Rough figures, taken from calculations and perturbed at random.

For PtSeS on HfSSe, the approximate r²SCAN+rVV10 with HSE06 band edges conduction-band offset (PtSeS minus HfSSe) is 0.3 eV.
Within the approximate r²SCAN+rVV10 with HSE06 band edges approximation, the conduction-band offset (WS2 minus In2Se3-tet) for a vertical WS2/In2Se3-tet heterostructure of monolayers takes the value about 0.1 eV.
Note that the approximate r²SCAN+rVV10 with HSE06 band edges conduction-band offset (HfSSe minus Mo0.75W0.25Te2) for HfSSe on Mo0.75W0.25Te2 is -0.65 eV.
As for a vertical PbO/YOBr heterostructure of monolayers, the conduction-band offset (PbO minus YOBr) with approximate r²SCAN+rVV10 with HSE06 band edges comes out at about 0.5 eV.
